We used a machine-learned model to estimate what the named method would give for every value below; these are not calculations or measurements. Some random noise has been added.

With exchange and correlation described by ML-estimated r²SCAN+rVV10, the relaxed work of adhesion for a layer of copper(111) on a substrate of palladium silicide (0001) with B at a dose of 1.2e15 cm^-2 sandwiched between them (remark: this method has passed no lab check, and failed one on pairs that react) is 2.3 J/m2.
We report the ML-estimated r2SCAN work of adhesion (energy per area to part the interface into relaxed surfaces, leaving the impurity where the energy is lower) for the CuPd(110)/α-cristobalite-structured silica(111) interface after the addition of 4.8 H atoms per square nanometre (remark: not checked against measurements) as about 0.6 J/m2.
Note on an overlayer of Al3Sc(111) on PtCoO2(01-12) with C at an areal density of 7.4 nm^-2 at the buried interface (remark: not checked against measurements): relaxed separation work with ML-estimated r2SCAN is 1.4 J/m2.
Turning to the silver(111)/titanium nitride (110) interface after the addition of 4.0 H atoms per square nanometre (remark: not checked against measurements), the ML-estimated r2SCAN impurity-modified work of separation amounts to 1.3 J/m2.
At the ML-estimated r2SCAN level, the relaxed work of separation for an interface holding a sheet density of 3.4e14 N atoms per cm² between tungsten(110) and rhodium silicide (001) (remark: not checked against measurements) is 2.7 J/m2.
If ML-estimated r²SCAN+rVV10 is used for an overlayer of lithium(110) on dimolybdenum carbide (111) with 3.1 S atoms per square nanometre at the buried interface (remark: this method has passed no lab check, and failed one on pairs that react), the resulting work of separation is 2.3 J/m2.
